Neural-network predictions for possibly hypothetical materials (not calculations).

Sc6Sn (No. 162) by ML-DFT (r2SCAN) => vibrational Helmholtz energy A_vib at 600 K -158 meV per atom
Li3ScFe3Ag2F17 (No. 15) by ML-DFT (r2SCAN) => vibrational Helmholtz energy A_vib at 600 K -93 meV per atom